Surrogate-model predictions

crystal	space group	system	theory	result
diamond cubic Si	Fd-3m	Ag at a site normally held by Si in the first coordination shell of a single N atom replacing Si	estimated HSE06	complex binding energy with E_F at the valence band's top 1.44 eV
m-HfO2	-	nearest-neighbor pair of substitutional Sr on the Hf sublattice and Ba on the Hf site	estimated HSE06	binding energy (positive if they attract) (Fermi level at mid-gap) -0.38 eV
zinc-blende InP	-	1NN complex of a single Ta atom replacing In with Cl at a site normally held by P	estimated HSE06	binding energy (positive if they attract) (Cl_P(0) + Ta_In(0) → Cl_P–Ta_In(0)) 0.72 eV
cuprite (Cu2O)	-	interstitial Cl atom as a nearest neighbour of F at an interstitial site	ML-estimated HSE06	binding energy (positive if they attract) (Cl_i(-1) + F_i(-1) → Cl_i–F_i(-2)) 0.09 eV
β-Si3N4	-	nearest-neighbor pair of an O_i interstitial and a Lu_Si substitution	surrogate HSE06	binding energy of the complex formed via Lu_Si(-1) + O_i(0) → Lu_Si–O_i(-1) 0.98 eV
zinc-blende GaAs	-	La on Ga's site next to interstitial Ni	surrogate HSE06	Fermi-level-dependent binding energy at the valence band's top 0.16 eV
3C-SiC	F-43m	complex of sulfur replacing a carbon atom and a Li_i interstitial	surrogate HSE06	fixed-charge binding energy (q = +1) -0.4 eV
α-quartz SiO2	-	Cu_i interstitial next to interstitial O	ML-HSE06	binding energy, neutral complex from neutral partners 4.77 eV